Estimates, from a fitted model

# ML-estimated refractive index n; ML-estimated static dielectric constant; ML-estimated atomic volume [Å³/atom]; ML-estimated thermal conductivity [W m⁻¹ K⁻¹]; ML-estimated enthalpy of formation [eV/atom]
Rb3Zn2Cl7 | 1.59 6.2 29.1 0.77 -1.92
Rb0.94K0.06Cl | 1.50 4.9 35.8 1.91 -2.24
Zn0.97Mg0.014Fe0.0099Co0.0001Ca0.006CO3 | 1.79 9 9.49 3.43 -1.70
SeCl6 | 1.97 5.1 27.6 1.25 -0.31
SbH3Cl8 | 1.69 4.6 23.8 1.14 -0.69
Li4Sm2Se2O11 | 1.80 12 11.53 2.15 -2.28
NaZnCl3 | 1.60 6.5 24.3 1.03 -1.70
CuBr2H4O2 | 1.82 5.6 13.76 2.13 -0.86
BH4(BrO)2 | 1.61 4.2 15.06 1.41 -1.09
Pr2Ca2O3Se2 | 2.28 18 20.1 2.53 -3.08
R-3 Mn0.98Ba0.01Sn0.97Sc0.04La0.04B1.96O6 | 1.83 9 10.33 6.4 -2.40
Cd13Te9Se4 | 2.66 10 31.5 2.56 -0.57
Ni2O3 | 3.00 12 9.26 9.4 -1.02
Cs2CeNb3Se3Cl33 | 1.94 6.0 29.2 0.63 -1.20
Al4In3Sb7 | 3.62 14 30.9 6.5 -0.22
ordered K0.5Rb0.5F (C2/c) | 1.38 6.0 20.7 2.07 -2.91